Q: What does ML-HSE give for In4Mo7NOF2 (P-1)?
A: The predicted bandgap energy is 0.00 eV.